Neural-network predictions for materials that may not exist (not calculations).

VAuO<sub>4</sub> (I-4) by ML-r2SCAN -> E<sub>f</sub> -1.42 eV/atom
InMn<sub>4</sub>Hf<sub>2</sub>C<sub>2</sub> (P2<sub>1</sub>/m) by ML-r2SCAN -> E<sub>f</sub> -0.31 eV/atom
NaY<sub>4</sub>CuO<sub>10</sub>C<sub>2</sub> (I-42m) by ML-r2SCAN -> E<sub>f</sub> -2.68 eV/atom
Ti<sub>6</sub>Al (R-3) by ML-r2SCAN -> E<sub>f</sub> -0.09 eV/atom